Compound  Symmetry  System  Method  Remark  Result
amorphous SiO$_2$/HfO$_2$ stack with an oxide layer whose cations are 50% europium and 50% ytterbium  -  -  ML-r²SCAN  a learned potential made the glass; this method failed a lab check; the HfO2 is largely crystalline  V$_{th}$ shift -0.343 V
LaIr$_2$/SiGe (001) interface  -  -  ML-r²SCAN  -  energy per unit interface area -0.12 J m-2
TiPd7  Fm-3m  (111) surface  ML-RPBE  -  RPBE adsorption energy of N 0.20 eV
Na2HPO3·5H2O  Pmn21  -  ML-HSE  -  predicted E$_g$ 7.03 eV
HfN/AlGaAs$_2$ (001) interface  -  -  ML-r²SCAN  -  energy per unit interface area 1.04 J m-2
Ru(0001) on MgF2(101) (rutile structure)  -  -  ML-r2SCAN+rVV10 with HSE06 band edges  -  electron injection barrier 3.40 eV
interface of AlN with Mg$_{0.0625}$Cd$_{0.1875}$Zn$_{0.75}$O on a (0001) ZnO substrate  -  -  ML-HSE06 + SOC  this method failed a lab check  CBM of Mg$_{0.0625}$Cd$_{0.1875}$Zn$_{0.75}$O relative to AlN -1.58 eV
MgBeO  P$\bar{3}$m1, #164  (01$\bar{1}$2) slab  ML-r²SCAN  -  surface energy 1.09 J m-2
W$_7$Mo$_5$  Cmmm, #65  (132) slab  ML-r²SCAN  -  E$_{vac}$ − E$_F$ 4.68 eV
Ba$_8$Sr$_7$CaSn$_8$  Fd$\bar{3}$m, #227  -  ML-HSE  -  predicted E$_g$ 0.40 eV
crystalline Ir3Mo on amorphous HfO2  -  -  ML-r²SCAN  a learned potential made the glass; this method failed a lab check  effective work function of the metal on the dielectric 4.75 eV
CoAl(110) on GeO2(110) (rutile structure)  -  -  ML-r2SCAN+rVV10 with HSE06 band edges  -  electron injection barrier 0.74 eV